Estimated by a model fitted to DFT

At the ML-estimated r2SCAN+rVV10 level, a RbGeI₃(100)/CaZrO₃(010) stack shows a work per unit area to separate the interface into two free surfaces of 0.65 J/m2. At the ML-estimated r2SCAN+rVV10 level, Fm-3m Pd(100) on P4/nmm PrOCl(001) (remark: this method failed a lab check: work of separation) shows a work per unit area to separate the interface into two free surfaces of 0.75 J/m2. According to ML-estimated r2SCAN+rVV10, Pnma Ru4Si3(001) on P63mc CdS(10-10) (remark: this method failed a lab check: work of separation) has a work per unit area to separate the interface into two free surfaces of 1.27 J/m2. According to ML-estimated r2SCAN+rVV10, a Co₂MnGe(100)/TiO₂(100) [P4₂/mnm] stack (remark: this method failed a lab check: work of separation) has a work per unit area to separate the interface into two free surfaces of 1.44 J/m2. At the ML-estimated r2SCAN+rVV10 level, a PtSe₂(0001)/Ti₅Si₃(0001) stack shows a work per unit area to separate the interface into two free surfaces of 2.19 J/m2. According to ML-estimated r2SCAN+rVV10, a LuMg(111)/MoSe₂(0001) stack (remark: this method failed a lab check: work of separation) has a work per unit area to separate the interface into two free surfaces of 1.27 J/m2. At the ML-estimated r2SCAN+rVV10 level, a Sc₅Ge₃(10-10)/InGaP₂(112) [zincblende (110)] stack (remark: this method failed a lab check: work of separation) shows a work per unit area to separate the interface into two free surfaces of 2.23 J/m2. According to ML-estimated r2SCAN+rVV10, Fm-3m Co2FeAl(100) on Pm-3m PdCu3(100) has a work per unit area to separate the interface into two free surfaces of 3.28 J/m2. According to ML-estimated r2SCAN+rVV10, a WC(11-20)/B₁₃C₂(0001) stack has a work per unit area to separate the interface into two free surfaces of 5.42 J/m2. According to ML-estimated r2SCAN+rVV10, a NbP(001)/CaAg(001) stack has a work per unit area to separate the interface into two free surfaces of 2.26 J/m2. According to ML-estimated r2SCAN+rVV10, a LaH₂(110)/Hf₅Si₃(10-11) stack has a work per unit area to separate the interface into two free surfaces of 1.81 J/m2. At the ML-estimated r2SCAN+rVV10 level, a tetragonal MoO₂(001)/SrCaSn(100) stack (remark: this method failed a lab check: work of separation) shows a work per unit area to separate the interface into two free surfaces of 1.74 J/m2. According to ML-estimated r2SCAN+rVV10, a HfMo₂(100)/TiAl(001) stack has a work per unit area to separate the interface into two free surfaces of 4.7 J/m2. At the ML-estimated r2SCAN+rVV10 level, a NiSb(10-11)/RhSi(110) stack shows a work per unit area to separate the interface into two free surfaces of 2.29 J/m2. According to ML-estimated r2SCAN+rVV10, Pna21 MgGeN2(010) on I41/a CaWO4(001) has a work per unit area to separate the interface into two free surfaces of 1.87 J/m2. At the ML-estimated r2SCAN+rVV10 level, an AgCd₂GaS₄(110)/Li₂O(111) stack shows a work per unit area to separate the interface into two free surfaces of 0.31 J/m2. At the ML-estimated r2SCAN+rVV10 level, a film of Ce(111) on fluorite-structured CaF₂(111) (remark: this method failed a lab check: a work of adhesion's change between two substrates) shows a reversible work per unit area to separate the interface into two free surfaces of 0.66 J/m2. According to ML-estimated r2SCAN+rVV10, a SrPd₂(111)/PrCd(110) stack has a work per unit area to separate the interface into two free surfaces of 1.85 J/m2. According to ML-estimated r2SCAN+rVV10, a PrPt₂(100)/α-W(111) stack has a work per unit area to separate the interface into two free surfaces of 4.17 J/m2. According to ML-estimated r2SCAN+rVV10, a ZrGe(010)/Fe₃Si(111) stack has a work per unit area to separate the interface into two free surfaces of 3.64 J/m2. At the ML-estimated r2SCAN+rVV10 level, Y(0001) on Al2O3(0001) (corundum structure) (remark: this method failed a lab check: a work of adhesion's change between two substrates) shows a reversible work per unit area to separate the interface into two free surfaces of 2.07 J/m2. According to ML-estimated r2SCAN+rVV10, an YAg(110)/Sn(110) stack has a work per unit area to separate the interface into two free surfaces of 2.03 J/m2. At the ML-estimated r2SCAN+rVV10 level, a Hf(0001)/Sr₃P₂O₈(01-12) stack (remark: this method failed a lab check: work of separation) shows a work per unit area to separate the interface into two free surfaces of 1.51 J/m2. At the ML-estimated r2SCAN+rVV10 level, a CdF₂(111)/Bi₄O₇(010) stack shows a work per unit area to separate the interface into two free surfaces of 0.61 J/m2. According to ML-estimated r2SCAN+rVV10, Pm-3m TbMg(110) on Pm-3m HfRu(110) has a work per unit area to separate the interface into two free surfaces of 2.97 J/m2. According to ML-estimated r2SCAN+rVV10, Cu3Au(111) on SiO2(100) (rutile structure) (remark: this method failed a lab check: a work of adhesion's change between two substrates) has a reversible work per unit area to separate the interface into two free surfaces of 0.34 J/m2. According to ML-estimated r2SCAN+rVV10, a TiSi₂(001) [Cmcm]/InP(110) stack (remark: this method failed a lab check: work of separation) has a work per unit area to separate the interface into two free surfaces of 1.22 J/m2. At the ML-estimated r2SCAN+rVV10 level, a TbAs(100)/BaMoO₄(001) stack (remark: this method failed a lab check: work of separation) shows a work per unit area to separate the interface into two free surfaces of 0.94 J/m2. According to ML-estimated r2SCAN+rVV10, P-3m1 Ta2C(0001) on Pnma Bi2S3(100) (remark: this method failed a lab check: work of separation) has a work per unit area to separate the interface into two free surfaces of 2.73 J/m2. At the ML-estimated r2SCAN+rVV10 level, an Ir₄Si₅(001)/YbIn(100) stack shows a work per unit area to separate the interface into two free surfaces of 2.73 J/m2. At the ML-estimated r2SCAN+rVV10 level, P63/mmc WB2(0001) on P-3m1 Co2AlSi2(0001) shows a work per unit area to separate the interface into two free surfaces of 4.64 J/m2. According to ML-estimated r2SCAN+rVV10, Pm-3m AuZn(100) on Pnma TiSi(110) has a work per unit area to separate the interface into two free surfaces of 2.33 J/m2.